Estimates from a network trained on simulations for known or invented materials (not simulated directly).

Ba$_4$SrAl$_5$Ga (space group P$\bar{6}$m2) | ML-r²SCAN | plasma frequency: 2.2 eV
CaPtSn$_2$Si (space group Pm) | ML-r²SCAN | plasma frequency: 4.3 eV
HoCoNi (space group Imma) | ML-r²SCAN | plasma frequency: 3.1 eV
Fe$_{12}$Co$_4$SiC$_4$ (space group P31m) | ML-r²SCAN | plasma frequency: 2.4 eV